Estimated by a model fitted to DFT

compound	symmetry	system	theory	remark	result
sapphire (Al2O3)	-	H_i defect as a nearest neighbour of interstitial Na	ML-predicted HSE06	-	binding energy (positive if they attract) (H_i(-1) + Na_i(-1) → H_i–Na_i(-2)) 0.25 eV
monoclinic ZrO2	-	complex of an interstitial Cl atom and one Al atom in place of a host Zr atom at nearest-neighbour separation	ML-HSE06	shallow levels aren't counted	+1/0 charge-state transition energy above the VBM 1.2 eV
Hf0.5Zr0.5O2 in hafnia's polar orthorhombic form, with Hf and Zr in alternate (001) planes	-	1NN complex of one P atom in place of a host Hf atom with Y at a site normally held by Hf	ML-predicted HSE06	-	defect-pair binding energy for P_Hf(+1) + Y_Hf(-1) → P_Hf–Y_Hf(0) 0.45 eV
wurtzite GaN	-	C_Ga-Ga_i complex	ML-estimated HSE06	shallow levels aren't counted	location of ε(+1/0) above the valence band edge 2.88 eV
4H-SiC	-	Si_C substitution beside calcium substituting for silicon	surrogate HSE06	shallow levels aren't counted	ε(+2/0) above the valence band maximum 1 eV
zinc-blende GaAs	-	single Cr interstitial adjacent to Te on the As sublattice	ML-estimated HSE06	-	Fermi-level-dependent binding energy at the conduction band's bottom 0.17 eV
CuAu-I ordered InGaAs2	P-4m2	Ca on Ga's site next to Ge on In's site, an ordered alloy	ML-estimated HSE06	-	binding energy, neutral complex from neutral partners 1.04 eV
BN	F-43m	V_N-Na_i pair	estimated HSE06	shallow levels aren't counted	+2/+1 charge-state transition energy above the VBM 2.94 eV
monoclinic HfO2	-	Ba on Hf's site next to Be on Hf's site	estimated HSE06	shallow levels aren't counted	-3/-4 charge-state transition energy above the VBM 2.68 eV
wurtzite AlN	P63mc	nearest-neighbour pair of substitutional Sr on the Al site and the B-on-Al substitution	ML-HSE06	-	binding energy associated with B_Al(+1) + Sr_Al(+1) → B_Al–Sr_Al(+2) 0.69 eV
silicon	-	interstitial Li next to interstitial Mn	surrogate HSE06	-	charge-conserving binding energy for Li_i(+1) + Mn_i(+1) → Li_i–Mn_i(+2) -0.04 eV
α-quartz SiO2	-	vacancy of Si next to interstitial Na	estimated HSE06	shallow levels aren't counted	energy of the -1/-2 transition above the valence band top 4.41 eV
bixbyite Y2O3	-	Sn_Y-Be_i complex	estimated HSE06	-	binding energy of the +1 complex 1.4 eV
Cu2O	Pn-3m	Co_int with charge +2, cuprite	ML-predicted r2SCAN	-	migration barrier 0.35 eV
wurtzite BeO	-	Ca on Be's site next to interstitial Li	surrogate HSE06	-	fixed-charge binding energy (q = +1) 0.23 eV
zinc-blende GaSb	-	single W atom replacing Ga next to the Mo_Ga substitutional defect	ML-HSE06	shallow levels aren't counted	ε(+1/0) referenced to the valence band edge 0.31 eV